Machine-learning estimates, not calculations

| Compound | Symmetry | Case | Theory | Result |
|---|---|---|---|---|
| InGaZnO4 | P2/m | Sn on Ga's site next to interstitial Mn, an ordered alloy | surrogate HSE06 hybrid DFT | pairing energy (energy released on pairing) for Sn_Ga^+1 + Mn_i^+2 → (Sn_Ga–Mn_i)^+3 -0.98 eV |
| zinc-blende GaAs | F-43m | Na on Ga's site next to P on Ga's site | estimated HSE06 hybrid DFT | pairing energy (energy released on pairing) for Na_Ga^-2 + P_Ga^+2 → (Na_Ga–P_Ga)^0 1.38 eV |
| cuprite (Cu2O) | - | substitutional Al on the Cu site paired with substitutional Li on the Cu site | estimated HSE06 hybrid DFT | pairing energy (energy released on pairing) for E_F at the VBM -0.91 eV |
| sapphire (Al2O3) | - | substitutional As on the O site paired with substitutional Ge on the Al site | ML-HSE06 hybrid DFT | pairing energy (energy released on pairing) for E_F at the VBM -1.67 eV |
| monoclinic ZrO2 | #14 | substitutional Na on the Zr site paired with H at an interstitial site | ML-predicted HSE06 hybrid DFT | pairing energy (energy released on pairing) for E_F at midgap 1.19 eV |
| hexagonal BN | - | substitutional Al on the B site paired with substitutional Sc on the B site | estimated HSE06 hybrid DFT | pairing energy (energy released on pairing) for Al_B^0 + Sc_B^+1 → (Al_B–Sc_B)^+1 0.56 eV |
| wurtzite GaN | #186 | substitutional Na on the Ga site paired with Be at an interstitial site | ML-predicted HSE06 hybrid DFT | pairing energy (energy released on pairing) for Na_Ga^-2 + Be_i^+2 → (Na_Ga–Be_i)^0 3.04 eV |
| zinc-blende InP | F-43m | Be on In's site next to O on P's site | ML-estimated HSE06 hybrid DFT | pairing energy (energy released on pairing) for Be_In^-1 + O_P^+1 → (Be_In–O_P)^0 0.7 eV |